Output of a DFT surrogate for known or invented materials:

We ran ML-r²SCAN+U+rVV10 on Co$_7$NiRh$_2$O$_{20}$ [Pnma] and found that its magnetisation μ$_{0M}$ is 0.13 T. When Ca3Ir4In2 [C2/m] is calculated with ML-r²SCAN, the unscreened intraband plasma energy is 2.9 eV. We ran ML-r²SCAN on Ta3CuB7 [Cmcm] and found that its worst-axis resistivity scaling figure of merit ρ$_0$ × λ is 20 ×10⁻¹⁶ Ω m². When Ca$_4$Sc$_2$Zn$_2$Si$_3$NiRu$_3$ [P3] is calculated with ML-r²SCAN, the ρ$_{0λ}$ product is 26 ×10⁻¹⁶ Ω m². When Cu2BeSiTe4 [Pc] is calculated with ML-r²SCAN+rVV10, the atomic volume is 25 Å³/atom. When LaMgPd$_2$As$_2$ [P-3m1] is calculated with ML-r²SCAN, the imaginary part of the relative permittivity at 633 nm is 11. We ran ML-r²SCAN on Ru$_2$RhIr$_2$B$_5$ [Imm2] and found that its stiffness matrix element C$_{44}$ is 137 GPa. When Cs$_3$U$_4$TlAu$_4$S$_{12}$ [P4nc] is calculated with ML-r²SCAN, the predicted lowest direct bandgap is 0.4 eV. We ran ML-r²SCAN+rVV10 on La$_6$PSb$_2$As$_3$ [C2/m] and found that its Debye temperature (Θ$_D$) is 274 K. When Ag8IrTi2 [C2/m] is calculated with ML-r²SCAN, the N(E$_F$) is 0.46 per eV per atom. When amorphous Al71Zn17Si12 oxide is calculated with ML-r²SCAN+rVV10 (remark: a learned potential made the glass), the mean cationic coordination number ⟨CN⟩ is 4.4. When La15Zn2Ag4Pd3 [Pmmn] is calculated with ML-r²SCAN, the reflectance at 633 nm is 64 %.